Neural-network predictions for real and hypothetical materials (not calculations):

ML-DFT-r2SCAN gives Al<sub>6</sub>Ga<sub>4</sub>In<sub>6</sub>PdRh in I-4m2, tetragonal a Young's modulus of 63 GPa.
ML-r2SCAN+rVV10 shifted to the HSE06 gap predicts that CsO<sub>8</sub>Pa<sub>3</sub> in R-3m, rhombohedral has a birefringence at long wavelengths of 0.09.
ML-r2SCAN+rVV10 shifted to the HSE06 gap predicts that Cl<sub>2</sub>H<sub>20</sub>O<sub>4</sub>P<sub>2</sub>Si<sub>24</sub> in P-1, triclinic has a refractive index at long wavelengths of 2.3.
ML-DFT-r2SCAN predicts that V9Cr6Fe8Re in Pm has a resistivity times mean free path of 16 ×10⁻¹⁶ Ω m².
ML-r2SCAN+rVV10 gives a cubic LaMg(110)/orthorhombic VB(010) junction a contact potential of -0.7 eV.
ML-r2SCAN+rVV10 gives a neutral In vacancy (V<sub>In</sub>) in In<sub>4</sub>SiTe<sub>12</sub>Ti in P2<sub>1</sub>, monoclinic (In-rich conditions) a unrelaxed formation energy of 2.6 eV.
ML-DFT-r2SCAN gives CGa<sub>2</sub>Mn<sub>4</sub>N in P-3m1, trigonal a density of 6.8 g/cm³.
ML-r2SCAN+rVV10 with HSE06 band edges gives a Mo vacancy (V<sub>Mo</sub>) in MoTe<sub>2</sub> in P6<sub>3</sub>/mmc, hexagonal (in the growth limit that most favours this defect) (remark: further charges may be stable) a formation energy with Fermi level at valence band top (charge -1) of 3.6 eV.
ML-r2SCAN+rVV10 predicts that K2SnHg3AsS4Br7 in Cm has an elastic constant (C11) of 33 GPa.
ML-DFT-HSE06 predicts that AlCsGeO<sub>4</sub> in Pna2<sub>1</sub>, orthorhombic has a birefringence of 0.01.
ML-r2SCAN shifted to the HSE06 gap gives CdCsFrO<sub>2</sub> in P4<sub>2</sub>/m, tetragonal a birefringence at 589 nm of 0.09.
ML-r2SCAN+D4 gives Te<sub>4</sub>TiV in P2/c, monoclinic a Young's modulus of 41 GPa.